According to ML-r2SCAN+rVV10, Pt(001) on IrO2(101) (rutile structure) (remark: this method failed a lab check) has an ideal work of separation of 2.66 J/m^2. At the ML-r2SCAN with HSE06's shift level, amorphous Si38La35P27 oxide (remark: a learned potential made the glass; this method failed a lab check) shows an estimated Tauc gap of 6.69 eV. According to ML-r2SCAN, the H-terminated diamond(001)–TiGa3 interface has a γ_int of 1.46 J/m^2. At the ML-r2SCAN level, tetragonal Zn2TiGeN4 (I-4, tetragonal) shows a hole effective mass m_p* of 1.39 mₑ. At the ML-r2SCAN level, the ZnS(110)–Ru2B3 interface shows a γ_int of 1.48 J/m^2. According to ML-r2SCAN, a (10-14)-oriented surface of rhombohedral SnCO4 (R-3c, rhombohedral) has an ionization energy of 7.74 eV. At the ML-HSE06 + spin-orbit coupling level, the junction between InAsP (P content 81.25%) and InAlAs (In content 31.25%), coherently strained to (001)-oriented InAs (remark: this method failed a lab check) shows a ΔE_c (second layer relative to the first layer) of 0.51 eV. According to ML-r2SCAN+rVV10 with HSE06 band edges, I4/mcm Zr2Si(211) on P42/mnm FeF2(101) (remark: this method failed a lab check) has an n-type barrier height of 1.94 eV. According to ML-r2SCAN, the V3In–amorphous Al2O3 interface, with 4.5 interfacial O atoms per nm² (remark: a learned potential made the glass) has an unrelaxed work of adhesion of 1.72 J/m^2. At the ML-r2SCAN level, monoclinic Ag2CdGeTe2Se2 (C2, monoclinic) shows an electronic part of the relative permittivity at the r²SCAN level of 10.5. At the ML-HSE06 on a learned potential's paths level, O vacancy diffusion in orthorhombic TiO2 (Pbca, orthorhombic) (ion charge: -2, path: the easiest) shows an E_mig of 1.02 eV. At the ML-r2SCAN level, a (011)-oriented surface of triclinic Cs2CaTe2 (P-1, triclinic) shows an ionization energy of 3.81 eV. At the ML-r2SCAN+rVV10 level, monoclinic Y4NiTeSe2 (P2/m, monoclinic) shows a bare plasma frequency ω_pl of 2.49 eV. At the ML-r2SCAN level, orthorhombic Co2N (Pbcn, orthorhombic) shows an α_V/3 at 300 K of 11.9 10⁻⁶/K. According to ML-r2SCAN, the (011) surface of SrMn2As2 (Pnma) has an ionization energy of 3.63 eV. According to ML-r2SCAN, Sb3Y on amorphous ZrO2 (remark: a learned potential made the glass; this method failed a lab check) has an effective work function of 3.94 eV.